Within ML-r2SCAN+rVV10 with HSE06 band edges, BaHBr(001) covered by Na2S(110) is found to have a valence band offset (Na2S relative to BaHBr) of 0.2 eV.